compound, space group, case, theory, remark, result
CaLi2Sr6Se2O14, C2/c, "neutral vacancy on the Sr sublattice (VSr), Sr-rich", ML-r2SCAN+rVV10, -, energy of formation 8.94 eV
"a-SiO2/(Mo,Mg)Ox/a-HfO2 (Mo:Mg = 50:50 in the interlayer)", -, -, ML-r2SCAN meta-GGA, a learned potential made the glass; this method failed a lab check; the HfO2 is largely crystalline, threshold voltage shift -0.240 V
aluminum tungsten nitride Al2WN4, Pmmm, -, ML-r2SCAN meta-GGA, -, electronic dielectric permittivity εel (r2SCAN meta-GGA) 6.53
YSb on ZnO(000-1), -, -, ML-r2SCAN meta-GGA, -, γ_int -2.48 J m⁻²
"tetragonal tantalum dioxide (100)/hexagonal ruthenium(0001), coincidence cell 4", -, -, ML-r2SCAN+rVV10, this method failed a lab check, work of separation (WoS) 2.43 J m⁻²
InAlAs (In fraction 0.625)/InGaAs (In fraction 0.3125) heterostructure on a (001) In0.25Al0.75As substrate, -, -, ML-HSE06 with spin–orbit coupling, this method failed a lab check, CBO (In0.3125Ga0.6875As − In0.625Al0.375As) -0.28 eV
Ag2CuO(SeO3), Pc, -, ML-r2SCAN+rVV10, -, electron effective mass m* 3.8 m_0
strontium hafnate/LaSc0.5Lu0.5O3 heterostructure on a (001) GdScO3 substrate, -, -, an ML model of a dielectric-dependent hybrid with spin–orbit coupling, this method failed a lab check, CBO (LaSc0.5Lu0.5O3 − SrHfO3) 0.80 eV
amorphous Ti0.51W0.49O2.49, -, -, ML-r2SCAN meta-GGA, a learned potential made the glass, static relative permittivity 17.0
largely disordered Lu3Rh on amorphous Al2O3 with 2 O/nm² between them, -, -, ML-r2SCAN meta-GGA, a learned potential made the glass; this method failed a lab check, effective metal work function 3.29 eV
bilayer TaAs2, -, -, ML-r2SCAN+rVV10, this method failed a lab check, reversible work of separation per unit interface area 0.429 J m⁻²
ZrTiN2, P4/mmm, "neutral Ti vacancy, Ti-rich", ML-r2SCAN meta-GGA, -, energy of formation 2.31 eV
Hf3O4H4, Pmmn, -, ML-r2SCAN meta-GGA, without LO-TO splitting, highest optical phonon frequency at Γ 1871 cm^-1
potassium bismuth iridium oxide K2Bi2IrO7, R-3c, absolute temperature 300 K, ML-r2SCAN meta-GGA, -, isotopically pure lattice thermal conductivity 1.41 W/mK
crystalline Ti3MoC4/amorphous zirconia gate stack, -, -, ML-r2SCAN meta-GGA, a learned potential made the glass; this method failed a lab check, effective metal work function 4.20 eV
SnZr2Ba5Se7S4, I4/mmm, -, ML-HSE06 hybrid DFT, -, predicted VBM–CBM gap 0.64 eV
calcium aluminum pentahydride, P21/c, -, ML-r2SCAN meta-GGA, -, mh 0.90 m_0
Te8PdPt, Imm2, -, ML-DFT (PBEsol), -, predicted VBM–CBM gap 0.00 eV
barium bismuth sulfide Ba2BiS3, Immm, (103)-oriented surface, ML-r2SCAN+rVV10, -, E_vac − EF 3.34 eV
amorphous Al62Ti33Zr5 oxide, -, -, ML-r2SCAN with HSE06's shift, a learned potential made the glass; this method failed a lab check, predicted Tauc gap energy ET 4.31 eV
TiCs2Br2Cl4, I4/mmm, -, ML-r2SCAN+rVV10, -, mh 1.89 m_0
LiCaZr9 intermetallic, C2/m, -, ML-HSE06 hybrid DFT, -, predicted VBM–CBM gap 0.00 eV
V4GeC2, R-3m, -, ML-r2SCAN meta-GGA, -, resistivity ρ at 300 K 36.7 micro-ohm cm
"NiZn/silicon(111) contact, with Al segregated at the interface", -, -, ML-r2SCAN with HSE06 band edges, this method failed a lab check, electron barrier height 0.54 eV